Within ML-r²SCAN, barium in copper at 700 K is found to have a ΔG_seg (bulk → GB) of -2.29 eV.